Estimates, from a fitted model

Re: ML-estimated rigidity of Dy2SrFe2O7
It's 74 gigapascals.